ML estimates for known or invented materials

ML-r²SCAN gives tetragonal AgAlCu₂Se₄(101) surface (I4̄2m) a surface energy of 0.41 J/m². ML-HSE06 with spin–orbit coupling gives Al0.125Ga0.875Sb/In0.8125Al0.1875As0.8125Sb0.1875 on GaSb(001) (remark: this method failed a lab check) a hole barrier from the first layer into the second of 0.44 eV. ML-r²SCAN gives Cu and Pd on each other's sites in Cu3PdSi4 (P21/m) (charge: 0) an energy to exchange two nearby atoms of -0.01 eV. ML-r2SCAN with HSE06's shift predicts that a-Ca₀.₇₄B₀.₁₄Ge₀.₀₇Al₀.₀₅O₁.₁₆ (remark: a learned potential made the glass; this method failed a lab check) has a predicted Tauc gap of 4.90 eV. ML-r2SCAN+rVV10 gives a PaAs₂(001) [P4/nmm]/GeTe(100) [Fm3̄m] junction (remark: this method failed a lab check) a work of separation of 0.72 J/m². ML-r2SCAN with HSE06 band edges gives the AlN(0001)/Nb₃Ir interface (remark: this method failed a lab check) an electron barrier of 2.68 eV. ML-r2SCAN and r2SCAN+rVV10 gives tetragonal Ac₂HfHgP₂Se₁₁ (I4̄) a static dielectric constant of 13.5. ML-r²SCAN predicts that Th3Bi2Sb4As8O (P4/mmm) has a formation energy of -0.74 eV per atom. ML-r2SCAN with hybrid band edges predicts that the interface between a-Ga₀.₆Zr₀.₄O₁.₇ and 1L-MoS₂ (remark: a learned potential made the glass; this method failed a lab check) has an electron barrier of 1.24 eV. ML-r²SCAN gives tetragonal In₃Mg₁₂Pd(111) surface (P4/mmm) a surface energy of 0.70 J/m². ML-r²SCAN gives triclinic NO₄₁Sc₁₂VZr₁₁(312) surface (P1) a surface energy of 1.20 J/m². ML-r²SCAN predicts that the Sr–Zn antisite pair in rhombohedral O₆PtSr₃Zn (R3̄c) (charge: 0) has an energy to exchange two nearby atoms of 2.24 eV. ML-r2SCAN+U gives triclinic Ni₃O₈P₂ (P1̄) (remark: without LO-TO splitting) a highest zone-center phonon of 1142 cm⁻¹. ML-r²SCAN gives a neutral vacant O site (Va_O) in monoclinic Bi₃Cu₃Mn₃O₁₃ (P2₁) (O-rich growth conditions) a formation energy of 2.15 eV. ML-r²SCAN gives crystalline Tc3Al on amorphous HfO2 with 2 O/nm² between them (remark: a learned potential made the glass; this method failed a lab check) an effective work function of 4.38 eV. ML-r²SCAN predicts that the c-BN(110)/BaGe₆ interface has an interface energy of 2.98 J/m².